Within ML-r2SCAN+rVV10 with HSE06 band edges, fcc Cu(110)/rhombohedral MgAl2Se4(0001) (remark: this method failed a lab check) is found to have a φBn of 0.2 eV.
Fm-3m HfC(100) on F-43m ZnSe(100) was studied in ML-r2SCAN+rVV10 with HSE06 band edges (remark: this method failed a lab check), where its φBn equals 1.5 eV.
TiSi2(111) [Fddd]/TiO2(112) [I4_1/amd] was studied in ML-r2SCAN+rVV10 with HSE06 band edges (remark: this method failed a lab check), where its φBn equals 0.2 eV.
Within ML-r2SCAN+rVV10 with HSE06 band edges, Fm-3m Ag(100) on P63/mmc BaAgP(0001) (remark: this method failed a lab check) is found to have a φBn of 1.0 eV.
Within ML-r2SCAN+rVV10 with HSE06 band edges, Cmcm HfGe2(010) on Pmc21 InGaN2(010) [wurtzite (10-10)] (remark: this method failed a lab check) is found to have a φBn of -0.1 eV.
hexagonal Dy(10-11)/chalcopyrite MgGeP2(001) was studied in ML-r2SCAN+rVV10 with HSE06 band edges (remark: this method failed a lab check; 4f levels left out), where its φBn equals 0.8 eV.
hexagonal Hf(10-11)/rhombohedral GeTe(11-20) was studied in ML-r2SCAN+rVV10 with HSE06 band edges (remark: this method failed a lab check), where its φBn equals 0.4 eV.
Within ML-r2SCAN+rVV10 with HSE06 band edges, Pm-3m NiAl(111) on R-3m Ca2PI(10-14) (remark: this method failed a lab check) is found to have a φBn of 0.9 eV.